Crystal	Space group	Case	Theory	Remark	Result
Ag4Te2PdS2	R-3m	-	ML-r2SCAN	-	estimated bandgap 0.00 eV
MgHfSe3	P-31m	Hf vacancy, in the growth that favours it most	ML-r2SCAN+rVV10 with HSE06 band edges	further charges may be stable	formation energy with the Fermi level at midgap 2.18 eV